magnesium metastannate (R-3, no. 148), Cr(Sn) defect by an ML model of the study of a defect (r2SCAN, against HSE06's band edges, with one trapped carrier's self-interaction removed) (remark: further charges may be stable) -> ΔEf of the defect at midgap under optimal growth conditions for its formation 0.66 eV
Y4SrBaSe2S6 (Fdd2, no. 43) by ML-r2SCAN meta-GGA -> modulus of rigidity 32.2 GPa
BaHBi(0001) surface (P6_3/mmc, no. 194) by ML-r2SCAN+rVV10 -> E_vac − E_VBM 2.28 eV
Ga8InNa6As12 (Cc, no. 9) by ML-r2SCAN meta-GGA -> modulus of rigidity 24.2 GPa
MoK2As2O9 (P2_1/c, no. 14), K(i) defect by ML-DD-RSH-CAM (remark: further charges may be stable) -> (0/+1) defect level above the top of the valence band 5.08 eV
HfSn/c-BN (001) interface by ML-r2SCAN with HSE06 band edges (remark: this method failed a lab check) -> φBn 3.09 eV
YGe on O-terminated diamond(001) by ML-r2SCAN with HSE06 band edges (remark: this method failed a lab check) -> φBn 3.88 eV
ScMg3N3 (P6_3/mcm, no. 193) by ML-r2SCAN meta-GGA -> estimated bandgap 1.77 eV